Surrogate-model predictions

Task: estimate the ML-estimated r2SCAN+rVV10 result for tetragonal YB4(001) on top of tetragonal Ca2ZnN2(001) (remark: this method failed a lab check: work of separation).
Answer: interfacial work of separation 3.49 J/m2

Q: What does ML-estimated r2SCAN+rVV10 give for Pnma Ni3B(010) on I4/mmm TaNi2(001)?
A: The interfacial work of separation is 4.83 J/m2.

Q: What does ML-estimated r2SCAN+rVV10 give for trigonal Ti6O(0001) on top of trigonal ZrS2(0001) (remark: this method failed a lab check: work of separation)?
A: The interfacial work of separation is 2.78 J/m2.

Task: estimate the ML-estimated r2SCAN+rVV10 result for Im-3m K(110) on Pmmn Cu3Al(021).
Answer: interfacial work of separation 1.22 J/m2

Task: estimate the ML-estimated r2SCAN+rVV10 result for bcc Nb(110) on top of tetragonal Ga2AsP(001) [zincblende (100)] (remark: this method failed a lab check: work of separation).
Answer: interfacial work of separation 3.02 J/m2

Q: What does ML-estimated r2SCAN+rVV10 give for Pm-3m MgPd(111) on Fm-3m PtSn2(111)?
A: The interfacial work of separation is 2.51 J/m2.

Task: estimate the ML-estimated r2SCAN+rVV10 result for Pm-3m CsAu(110) on Pnma MgB4(101).
Answer: interfacial work of separation 1.03 J/m2

Task: estimate the ML-estimated r2SCAN+rVV10 result for tetragonal Cu2CdSiTe4(001) on top of rhombohedral Al4C3(0001).
Answer: interfacial work of separation 0.7 J/m2